## NaBi3 (P4/mmm)
ML-r2SCAN+rVV10 results
reflectance (λ = 450 nm): 78.5 %

## InTiTa6S14 (P63/m)
ML-r2SCAN results
cohesive energy (E_coh): 5.62 eV per atom